Note: every value here is a machine-learned estimate of the named method's result; none was calculated or measured. Some random noise has been added.

In the case of the nearest-neighbour configuration of the Ag interstitial and Mo at a site normally held by Ti in tetragonal SrTiO3, the neutral complex binding energy from ML-predicted HSE06 is 2.22 eV.
The ML-predicted HSE06 functional places the pair dissociation energy (energy needed to split the neutral pair into isolated neutral defects) for Ag at a site normally held by Mo and one Nb atom adsorbed on the sheet side by side in monolayer MoS2 at 6.52 eV.
The pair binding energy (neutral charge states, negative if unbound) for an interstitial Mo atom and the S interstitial on neighbouring sites in AlN, according to ML-predicted HSE06, is 4.2 eV.
Checked the ML-predicted HSE06 defect binding energy (pair and separate parts all uncharged, positive means bound) for one H atom in an interstitial position and S at an interstitial site side by side in Sc2O3 and got 3.4 eV.
The ML-predicted HSE06 prediction for the neutral binding energy (referenced to the two isolated neutral defects, positive if pairing is favoured) of the F_i defect in the first coordination shell of the O-on-Se substitution in WSe2 (P63/mmc) is 0.9 eV.
With ML-predicted HSE06, the pairwise binding energy for the As_O substitutional defect directly beside Pd at an interstitial site in GeO2 (P42/mnm) (remark: all defects neutral) is 3.10 eV.
The ML-predicted HSE06 data give the pair binding energy (neutral charge states, negative if unbound) for Bi on the Al sublattice as a nearest neighbour of H at an interstitial site in θ-Al2O3 as 1.3 eV.
Within the ML-predicted HSE06 approximation, the binding energy (neutral pair relative to its separate neutral parts, positive if bound) for the nearest-neighbour configuration of an interstitial H atom and Cl on the O sublattice in In2O3 (Ia-3) takes the value about 0.0 eV.
The ML-predicted HSE06 result for the binding energy (energy released when two neutral defects form a neutral pair) of a defect pair in GaAs (F-43m) with the C-on-As substitution next to interstitial Cu is 1.3 eV.
System: the nearest-neighbour configuration of the Co interstitial and an interstitial Au atom in In2O3; functional: ML-predicted HSE06; association energy (energy released on pairing, with all species neutral): 1.59 eV.
If ML-predicted HSE06 is used for interstitial Na directly beside the Zr_i defect in hafnon, HfSiO4, the resulting binding energy (drop in energy from two distant neutral defects to one neutral pair) is 0.0 eV.
ML-predicted HSE06 predicts the defect-pair binding energy (all species neutral, positive for attraction) for Si2N2O with Mg at a site normally held by Si sitting right next to the Cd_N substitutional defect to be 4.4 eV.
Here the defect binding energy (pair and separate parts all uncharged, positive means bound) for interstitial Ag and Ga at a site normally held by Ce on neighbouring sites in fluorite CeO2 is given by ML-predicted HSE06 as 1.47 eV.
Q: What is the ML-predicted HSE06 neutral-state binding energy for an extra N atom on the monolayer next to an extra Al atom on the monolayer in monolayer MoSe2? A: 1.59 eV.
